Estimates, from a fitted model

# ML-estimated Poisson ratio; ML-estimated highest phonon frequency [cm⁻¹]
K2Sn(AsSe3)2: 0.28 275
KTbAgPb: 0.28 159
Al7In2P9: 0.28 450
Ba3Dy6Sc3Al7O27: 0.26 819
NiCl0.4Br1.6: 0.27 310
In0.5BiRh0.5O3: 0.32 638
Ba0.92Ni4Sb2.54Sn9.46: 0.28 214
Zr0.9Hf0.1O2: 0.29 751